Approximate values: calculated results with some random noise added.

Q: What is the approximate r²SCAN+rVV10 with HSE06 band edges conduction offset (film less substrate) for R-3m CuAlO2(01-12) on R-3m SrCN2(01-12)? A: about -0.95 eV.
The table lists the approximate r²SCAN+rVV10 unrelaxed work of separation for monolayer MoSSe (Se side down) on Bi(0001) as 0.28 J/m².
In approximate r²SCAN with HSE06 band edges, the electron barrier associated with Si(110) with a ZrVSi overlayer (remark: this method failed its lab check) is about 0.61 eV.
If approximate r²SCAN+rVV10 with HSE06 band edges is used for PtS2/WSeTe bilayer, the resulting electron barrier from the lower sheet into the upper is about -1.0 eV.
Q: What is the approximate DFT-HSE06 binding energy (positive if they attract) (Fermi level at the conduction band's bottom) for F on O's site next to interstitial H in alpha-SnO (P4/nmm)? A: about 0.61 eV.
The valence offset (film less substrate) that approximate r²SCAN+rVV10 with HSE06 band edges assigns to tetragonal In2S3(001)/tetragonal BaSe3(001) is about 0.58 eV.
